# Neural-network predictions for real and hypothetical materials (not first-principles results)

| formula | symmetry | functional | energy separation between the two lowest conduction bands [eV] |
|---|---|---|---|
| monoclinic TcTeO6F | P2_1/c | ML-r2SCAN+rVV10 | 0.01 |
| tetragonal strontium orthostannate (Sr2SnO4) | P4_2/ncm | ML-r²SCAN | 0.66 |
| trigonal Sr2InPoF5 | P-3 | ML-r²SCAN | 1.69 |
| monoclinic Zn2(SeO4)(TeO3) | P2_1 | ML-r²SCAN | 0.17 |
| orthorhombic C10H5Br4IS2 | P2_12_12 | ML-r2SCAN+rVV10 | 0.00 |
| orthorhombic K5Rb4V3HO17 | Pnma | ML-r²SCAN | 0.00 |
| RaSbO2F | P-1 | ML-r²SCAN | 0.47 |
| Ba6YSe4BrCl6 | Cm | ML-r2SCAN+rVV10 | 0.18 |
| Al2SiO5 | Pm | ML-r²SCAN | 1.69 |
| monoclinic Cs8KGe4BiBr6Cl14 | Cm | ML-r2SCAN+rVV10 | 0.07 |
| NaLiBiI5O15 | Aem2 | ML-r²SCAN | 0.09 |
| Ag2CdGeSe4 | I-4 | ML-r2SCAN+rVV10 | 2.14 |
| Ag2TiO2S | C2/c | ML-r²SCAN | 0.29 |
| triclinic Sr3(VO)2(PO4)4 | P-1 | ML-r²SCAN | 0.03 |
| rhombohedral LaY3S6 | R-3c | ML-r²SCAN | 0.02 |
| CsZnCrTe3 | P21/m | ML-r2SCAN+rVV10 | 0.14 |
| rhombohedral BeIn8Te2S7 | R3m | ML-r2SCAN+rVV10 | 0.69 |
| monoclinic Ba2MgAg3F15 | P2_1/c | ML-r²SCAN | 0.00 |
| monoclinic H8C7I2N2O4 | C2/m | ML-r2SCAN+rVV10 | 0.14 |
| C13H10NO2As | C2 | ML-r2SCAN+rVV10 | 0.04 |
| C11Cl16Ag4I4N4 | P2/c | ML-r2SCAN+rVV10 | 0.01 |
| orthorhombic BaSrCaWO6 | P222 | ML-r²SCAN | 0.03 |
| Ta3PPb2O12 | Pnnm | ML-r²SCAN | 0.02 |
| monoclinic Cs6Rb4Li10Si5S20 | P2_1 | ML-r2SCAN+rVV10 | 0.09 |